Machine-learning estimates, not calculations

formula; functional; remark; ideal work of separation (W_sep) [J m-2]
TiO2(100) (P42/mnm) on a RbO(011) (Immm) substrate; surrogate r²SCAN+rVV10; -; 0.5
MgTiO3(0001) (R-3) on a ScAlO3(110) (Pnma) substrate; surrogate r²SCAN+rVV10; -; 2.2
HoHg(100) (Pm-3m) on a WC(10-11) (P-6m2) substrate; surrogate r²SCAN+rVV10; -; 3.7
Ti2AlN(10-10) (P63/mmc) on a Si3N4(11-20) (P63/m) substrate; surrogate r²SCAN+rVV10; this method failed a lab check: work of separation; 3.4